# Neural-network predictions for possibly hypothetical materials (not simulated directly)

ML-r2SCAN with HSE06's shift run on amorphous Ta0.55Zr0.45O2.275 (remark: a learned potential made the glass; this method failed a lab check) finished: estimated E_g (Tauc) = 4.8 eV
ML-r2SCAN with HSE06's shift run on amorphous K11Te51S38 (remark: a learned potential made the glass; this method failed a lab check) finished: estimated E_g (Tauc) = 0.8 eV
ML-r2SCAN with HSE06's shift run on amorphous Y64Zr26Ta10 oxide (remark: a learned potential made the glass; this method failed a lab check) finished: estimated E_g (Tauc) = 5.1 eV
ML-r2SCAN with HSE06's shift run on amorphous Y49Zr26Lu20Ti5 oxide (remark: a learned potential made the glass; this method failed a lab check) finished: estimated E_g (Tauc) = 4.7 eV
ML-r2SCAN with HSE06's shift run on amorphous Ge0.56Ti0.33Y0.11O1.945 (remark: a learned potential made the glass; this method failed a lab check) finished: estimated E_g (Tauc) = 4.5 eV
ML-r2SCAN with HSE06's shift run on amorphous Zr0.68Li0.25Y0.07O1.59 (remark: a learned potential made the glass; this method failed a lab check) finished: estimated E_g (Tauc) = 5.2 eV
ML-r2SCAN with HSE06's shift run on amorphous Zr0.6La0.36Al0.04OxNy (N/(N+O) = 0.18) (remark: a learned potential made the glass; this method failed a lab check) finished: estimated E_g (Tauc) = 3.7 eV
ML-r2SCAN with HSE06's shift run on amorphous P2Te98 (remark: a learned potential made the glass; this method failed a lab check) finished: estimated E_g (Tauc) = 0.5 eV